Estimated by a model fitted to DFT

surrogate r2SCAN+rVV10 predicts that Ta6S(100) [C2/c]/InTaO4(110) [P2/c] (remark: this method failed a lab check: work of separation) has a work of separation of 2.32 J m-2. surrogate r2SCAN+rVV10 gives TaB2(10-11) [P6/mmm]/ScSi(010) [Cmcm] a work of separation of 2.21 J m-2. surrogate r2SCAN+rVV10 gives Li3NbO4(110) [I-43m]/SrF2(110) [Fm-3m] a work of separation of 0.9 J m-2. surrogate r2SCAN+rVV10 gives HfSiS(001) [P4/nmm]/ZnIn2Se4(100) [I-4] (remark: this method failed a lab check: work of separation) a work of separation of 0.21 J m-2.